Approximate values: calculated results with some random noise added.

The entry for Be_Ga–Hᵢ in hexagonal gallium(III) nitride records the approximate HSE06 pairing energy (positive if bound) for neutral defects as 5.05 eV.
For diffusion of Au-site Nb via Au vacancies in gold (No. 225, fcc), approximate r2SCAN gives the formation energy of a vacancy as about 1.14 eV.
The predicted barrier to long-range migration in three dimensions for H diffusing interstitially in carbon (No. 227, diamond-cubic, q=-1), using approximate r2SCAN, is 2.33 eV.
The approximate r2SCAN+rVV10 with HSE06 band edges data give the n-type SBH for Pm-3m Ti₃InN (110)/P6₃/mmc MoS₂ (0001) (remark: this method failed a lab check: a barrier's change between two metals on one substrate) as 0.65 eV.
Turning to As in place of P at the interface of In0.5Al0.5P on In0.5Ga0.5P(001) (1.55×10¹⁴ per cm²), the approximate HSE06 dopant energy at the interface relative to that in bulk In₀.₅Ga₀.₅P amounts to about 0.0 eV.
If you need the pairing energy (positive if bound) for (V_O–V_O)⁴⁺ formed from V_O²⁺ + V_O²⁺ for a vacancy of O next to a vacancy of O in rutile SnO2 (P42/mnm) (remark: v_O–v_O(+4) may not be converged), approximate r2SCAN gives -0.68 eV.
With the approximate r2SCAN functional, the migration energy for two-dimensional diffusion in the (0 0 1) plane for Nb migration by the vacancy mechanism in Ti (P63/mmc, hcp, on Ti's site, paired with a vacancy of Ti) works out to 0.42 eV.
The approximate PBE0 result for the (8+/7+) charge transition level above the VBM of N_O–V_O in hexagonal lanthanum(III) oxide (remark: the host may rearrange around N_O–v_O(+8); N_O–v_O(+8) may not be converged; N_O–v_O(+7) has rearranged away from the named sites; N_O–v_O(+7) may not be converged; a level of N_O–v_O may be missing) is 0.93 eV.
If you need the E(impurity at interface) − E(impurity in bulk Ge) for Bi in place of Ge at the interface of GaAs on Ge(110) (1.46×10¹⁴ per cm²), approximate HSE06 gives about 0.0 eV.
Density functional theory with approximate HSE06 puts the (0/2−) charge transition level below the CBM for Sn_Hf–Oᵢ in m-hafnium dioxide at 4.0 eV.
Based on approximate HSE06, the (0/1−) charge transition level below the CBM for In on Si's site next to N on Si's site in diamond cubic Si (Fd-3m) (remark: at or just beyond a band edge in HSE06) is estimated at 0.02 eV.
Approximate r2SCAN puts the segregation energy at the most favorable site for the H impurity in Ir at T = 550 K at about -1.22 eV.
The value we adopt for the approximate r2SCAN upper limit of the migration energy for three-dimensional diffusion of diffusion of Ge-site W via Ge vacancies in germanium oxide (No. 136, rutile, q=-2) is about 5.54 eV.
With approximate r2SCAN, the segregation energy per defect for the C-doped Ru (20-23) GB (interstitial site 3) is -0.6 eV.
Note that the approximate r2SCAN+rVV10 with HSE06 band edges conduction band step from Sb₂TeSe₂ to InSe for P6₃/mmc InSe (0001) on R3m Sb₂TeSe₂ (0001) is about -0.11 eV.
System: F on N's site next to Sn on Ga's site in wurtzite GaN (P63mc); functional: approximate HSE06; pairing energy (positive if bound) for neutral defects: 1.8 eV.
What does approximate r2SCAN+rVV10 with HSE06 band edges give for the valence band step from MoSi₂N₄ to GeI₂ of the 2D heterostructure MoSi₂N₄/GeI₂ (remark: this method failed a lab check: barrier for holes)? about -0.51 eV.
Estimated pairing energy (positive if bound) for EF at the VBM for a vacancy of C next to a vacancy of C in C (Fd-3m) (approximate HSE06): 3.30 eV.
